Within ML-r2SCAN, the (010) surface of Cu2CdGeSe4 (Pmn21) is found to have an ionization energy of 5.02 eV.
The (0001) surface of SrAs2O6 (P63/mcm) was studied in ML-r2SCAN, where its ionization energy equals 4.06 eV.
Within ML-r2SCAN, the (010) surface of Cd(BF4)F (Pmn21) is found to have an ionization energy of 9.79 eV.
A (20-21)-oriented surface of CdCN2 (cadmium cyanamide) (P6_3/mmc) was studied in ML-r2SCAN, where its ionization energy equals 5.12 eV.
The (0001) surface of Sc18Mo2SeO36 (P-3) was studied in ML-r2SCAN, where its ionization energy equals 6.97 eV.
Within ML-r2SCAN, the (001) surface of C14H20O6 (P-1) is found to have an ionization energy of 5.44 eV.
Within ML-r2SCAN+rVV10, a Ca3Se2S(131) slab (C2/c) is found to have an ionization energy of 5.00 eV.
Within ML-r2SCAN+rVV10, a (0001)-oriented surface of WSeS (tungsten sulfoselenide) (P-3m1) is found to have an ionization energy of 5.45 eV.
The (010) surface of NiP2O6 (P-1) was studied in ML-r2SCAN+U, where its ionization energy equals 8.49 eV.
a LiAsN2(110) slab (I-42d) was studied in ML-r2SCAN+rVV10, where its ionization energy equals 6.20 eV.
Within ML-r2SCAN, a Mg4BaO5(001) slab (I4/m) is found to have an ionization energy of 3.82 eV.
Within ML-r2SCAN+rVV10, a (0001)-oriented surface of MoSeS (molybdenum sulfide selenide) (P-6m2) is found to have an ionization energy of 5.53 eV.
Within ML-r2SCAN, an YAlS3(001) slab (P2_1/c) is found to have an ionization energy of 6.51 eV.
Within ML-r2SCAN, a Cs2PdS(20-21) slab (P6_3/mmc) is found to have an ionization energy of 1.75 eV.
a spinel HgAl2S4(311) slab was studied in ML-r2SCAN, where its ionization energy equals 5.99 eV.
Within ML-r2SCAN, a MgIn2SiN4(010) slab (Pmn2_1) is found to have an ionization energy of 4.95 eV.